Estimates for ideal, clean interfaces

Crystal, Functional, Remark, Work of interfacial separation [J m⁻²]
Cmcm Fe3Al2Si4(010) on Pm-3m Sc3InN(110), ML-estimated r2SCAN+rVV10, -, 2.85
P6/mmm YGa2(0001) on R-3m Ba2NF(0001), ML-estimated r2SCAN+rVV10, this method failed a lab check: work of separation, 1.19
cubic PbSe(100)/rhombohedral KLaS2(10-14), ML-estimated r2SCAN+rVV10, -, 0.81
cubic ThGe(100)/tetragonal La2O2Te(103), ML-estimated r2SCAN+rVV10, this method failed a lab check: work of separation, 1.43
orthorhombic HfGe2(010)/orthorhombic V3B4(001), ML-estimated r2SCAN+rVV10, -, 3.91
hexagonal Pt2Si3(0001)/rhombohedral KHoS2(0001), ML-estimated r2SCAN+rVV10, this method failed a lab check: work of separation, 0.51
Fm-3m NiSi2(111) on Fm-3m AcH2(111), ML-estimated r2SCAN+rVV10, -, 1.72
tetragonal V3S(100)/orthorhombic Zn2SnO4(100) [spinel (110)], ML-estimated r2SCAN+rVV10, this method failed a lab check: work of separation, 2.84